Surrogate-model predictions

{"compound": "gallium nitride", "system": "pair made of W substituting for Ga and Hf substituting for Ga", "method": "ML-predicted HSE06", "binding energy (positive if they attract) (Hf_Ga(+1) + W_Ga(0) → Hf_Ga–W_Ga(+1)) [eV]": 0.29}
{"compound": "beta-Ga2O3", "space_group": "C2/m", "system": "Ti on Ga's site next to interstitial Co", "method": "ML-HSE06", "binding energy (positive if they attract) (Ti_Ga(0) + Co_i(+1) → Ti_Ga–Co_i(+1)) [eV]": 0}
{"compound": "monoclinic zirconia", "space_group": "P2_1/c, no. 14", "system": "pair made of Ni substituting for Zr and La substituting for Zr", "method": "ML-HSE06", "binding energy (positive if they attract) (La_Zr(+1) + Ni_Zr(+1) → La_Zr–Ni_Zr(+2)) [eV]": 0.89}
{"compound": "monoclinic hafnium oxide", "system": "pair made of an O self-interstitial and the Ni interstitial", "method": "ML-predicted HSE06", "remark": "shallow levels aren't counted", "transition level above valence band (+1/0) [eV]": 1.87}
{"compound": "2H-tungsten diselenide", "system": "pair made of the Se vacancy and Ge substituting for W", "method": "ML-predicted HSE06", "binding energy (positive if they attract) (Ge_W(-1) + v_Se(0) → Ge_W–v_Se(-1)) [eV]": 0.62}
{"compound": "gallium arsenide", "system": "pair made of P substituting for As and Li substituting for Ga", "method": "estimated HSE06", "binding energy (positive if they attract) (Li_Ga(-1) + P_As(0) → Li_Ga–P_As(-1)) [eV]": 0.32}
{"compound": "zinc oxide", "system": "migration of the Ni interstitial, q = +3", "method": "ML-estimated r2SCAN", "migration barrier [eV]": 0.83}
{"compound": "HfZrO4", "space_group": "Pc", "system": "Fe on Hf's site next to interstitial O, an ordered alloy", "method": "surrogate HSE06", "binding energy (positive if they attract) (Fe_Hf(-4) + O_i(-2) → Fe_Hf–O_i(-6)) [eV]": -0.12}
{"compound": "4H-SiC", "space_group": "P63mc", "system": "vanadium (V, which isn't a vacancy) on Si's site next to interstitial Cr", "method": "ML-estimated HSE06", "binding energy (positive if they attract) (vanadium_Si(+1) + Cr_i(+1) → vanadium_Si–Cr_i(+2)) [eV]": 0.79}
{"compound": "LiTaO3", "space_group": "R3c", "system": "Zr migration by the interstitial mechanism, rhombohedral, charge +2", "method": "ML-predicted HSE06", "migration barrier [eV]": 2.28}
{"compound": "α-alumina", "space_group": "R-3c, no. 167", "system": "pair made of an O self-interstitial and the Li interstitial", "method": "surrogate HSE06", "binding energy (positive if they attract) (Li_i(+1) + O_i(0) → Li_i–O_i(+1)) [eV]": 0.33}
{"compound": "germanium", "system": "pair made of substitutional Sb and substitutional Ga", "method": "ML-estimated HSE06", "binding energy (positive if they attract) (between neutral defects) [eV]": 1.19}